# Estimates from a network trained on simulations

a Cu(001)/SrF2(110) (fluorite structure) stack was studied in ML-r2SCAN+rVV10 with HSE06 band edges, where its n-type Schottky barrier height equals 3.85 eV.
Within ML-r2SCAN+rVV10 with HSE06 band edges, Ni(111) on Al2SiO5(001) (andalusite structure) is found to have an n-type Schottky barrier height of 3.72 eV.
Within ML-r2SCAN+rVV10 with HSE06 band edges, a CuAu(101)/Ga2O3(11−20) (corundum structure) stack is found to have an n-type Schottky barrier height of 0.86 eV.
a Pd(111)/SrO(110) (rock salt structure) stack was studied in ML-r2SCAN+rVV10 with HSE06 band edges, where its n-type Schottky barrier height equals 2.37 eV.
a Sc(0001)/PbWO4(101) (scheelite structure) stack was studied in ML-r2SCAN+rVV10 with HSE06 band edges, where its n-type Schottky barrier height equals 1.08 eV.
Within ML-r2SCAN+rVV10 with HSE06 band edges, Ru(0001) on Li2SiO3(100) (lithium metasilicate structure) is found to have an n-type Schottky barrier height of 3.27 eV.
Within ML-r2SCAN+rVV10 with HSE06 band edges, a NiAl(110)/SrMoO4(112) (scheelite structure) stack is found to have an n-type Schottky barrier height of 0.85 eV.
a CoAl(110)/Nb2O5(100) (B-type pentoxide structure) stack was studied in ML-r2SCAN+rVV10 with HSE06 band edges, where its n-type Schottky barrier height equals 0.49 eV.
an Ag(111)/Ta3N5(110) (pseudobrookite structure) stack was studied in ML-r2SCAN+rVV10 with HSE06 band edges, where its n-type Schottky barrier height equals 0.31 eV.
a Pt3Sn(111)/LaGaO3(100) (orthorhombic perovskite structure) stack was studied in ML-r2SCAN+rVV10 with HSE06 band edges, where its n-type Schottky barrier height equals 2.54 eV.
a Cr(110)/GeO2(101) (rutile structure) stack was studied in ML-r2SCAN+rVV10 with HSE06 band edges, where its n-type Schottky barrier height equals 0.40 eV.
a Sc(0001)/CaO(001) (rock salt structure) stack was studied in ML-r2SCAN+rVV10 with HSE06 band edges, where its n-type Schottky barrier height equals 0.95 eV.